Estimates, from a fitted model

For each compound: ML-estimated thermal conductivity [W m⁻¹ K⁻¹]; ML-estimated volume per atom [Å³/atom]
nickel iodide NiI: 13.2, 23.9
CrGe2As2: 4.93, 18.08
Cu0.68Ag0.3In0.92Ga0.08Te2: 1.59, 30.3
GaAgTe0.5Se1.5: 0.73, 25.6
cerium copper antimonide CeCuSb: 2.48, 24.2
CuS8Nb4: 2.51, 18.17
tin hafnium oxide Sn0.6Hf0.4O2: 22.1, 11.94
CuSbSBr2: 0.78, 24.9
KNa3MgInP3: 1.75, 24.2
Ba0.7Sr0.3F2: 3.11, 18.62
holmium platinum phosphide HoPtP: 13.8, 18.37
holmium aluminum oxide Ho3AlO6: 3.95, 13.05
AgO2Y: 6.7, 16.37
potassium strontium tin bromide K3SrSn6Br17: 0.383, 32.3
gold scandium telluride AuScTe4: 1.26, 28.6
Sc0.74Yb1.26Si2O7: 4.21, 12.17
cubic niobium germanide Nb3.7Ge0.3 (space group Pm-3n): 11.5, 17.84
Dy2Cu3Si3O12: 3.72, 11.88
Sm3NbO7: 0.97, 13.92
yttrium aluminum phosphide Y0.23Al0.77P: 5.2, 21.0
sodium cerium antimonide Na3CeSb2: 1.39, 29.0
Na6I3N: 0.96, 27.5
intermetallic Ca2Pd7Y4: 31.2, 21.2
Si2Te5: 1.58, 32.7
Sc0.2Yb1.8Si2O7: 4.19, 12.40
K4Y2CrW4O20: 1.71, 15.27
gallium neodymium sulfide Ga3Nd5S12: 1.49, 22.2
ZnWSeS2: 4.91, 19.84
sodium lanthanum oxide Na3LaO3: 2.82, 15.29
ScCoSb: 4.63, 18.05
barium scandium sodium oxide Ba2ScNaO4: 1.66, 16.87
manganese cobalt silicide Mn0.94Co0.06Si: 6.0, 11.86